Machine-learning estimates, not calculations

* R-3m Pt2Te3(0001) on I4/mmm Pr2O2Te(101): ML-predicted r²SCAN+rVV10 (remark: this method failed a lab check: work of separation) W_sep 0.5 J/m²
* Pnma IrGe(001) on Fm-3m Pd(111): ML-predicted r²SCAN+rVV10 W_sep 3.4 J/m²
* P4/mmm PdHg(111) on P63/mcm Y5Si3(10-10): ML-predicted r²SCAN+rVV10 W_sep 3.3 J/m²
* cubic SrHg(111)/rhombohedral La4Ti3O12(0001) interface: ML-predicted r²SCAN+rVV10 (remark: this method failed a lab check: work of separation) W_sep 1.6 J/m²